Predictions of a model fitted to DFT for possibly hypothetical materials (not first-principles results)

LaCu2 on Si(111), with segregated Sn | ML-r²SCAN with HSE06 band edges (remark: this method failed a lab check) | electron barrier height: 0.4 eV
interface between NiBi2 and SiGe (110) | ML-r²SCAN with HSE06 band edges (remark: this method failed a lab check) | electron barrier height: 0.8 eV